Estimates from a network trained on simulations for known or invented materials (not first-principles results):

With ML-r²SCAN+rVV10 with HSE06 band edges, we obtain for R-3m PdCoO2(01-12) on P-3m1 Ge2Sb2Te5(0001) (remark: this method failed a lab check) an n-type Schottky barrier of 0.10 eV.